Task: estimate the ML-DFT (r2SCAN) result for HKO4S (Cc).
Answer: cell volume per atom 13.8 Å3/atom

Task: estimate the ML-r2SCAN+rVV10 shifted to the HSE06 gap result for Br9Cl9Fr4Nb3W3 (C2/m).
Answer: predicted absorption threshold measured from the band-gap energy 0.240 eV

Q: What does ML-DFT (r2SCAN) give for Y2MnRu3 (R-3m)?
A: The vl is 4.71 km s⁻¹.

Task: estimate the ML-DFT (r2SCAN) result for BaCu2O4 (I4_1/amd) (at 300 K).
Answer: polycrystalline lattice thermal conductivity (100 nm grain size) 7.0 W/(m K)